Surrogate-model predictions

the Pd(001)/NiGe(111) (MnP structure) interface was studied in surrogate r2SCAN+rVV10 (remark: this method has passed no lab check, and failed one on pairs that react), where its work of separation equals 3.81 J/m².

Within surrogate r2SCAN+rVV10, Ir(110) with a Rh2P(100) overlayer is found to have a work of separation of 4.95 J/m².